Machine-learning estimates, not calculations

At the ML-r²SCAN+rVV10 level, Cmcm BaZnOS(010) on F-43m InP(100) shows a work of separation W_sep of 0.5 J/m^2.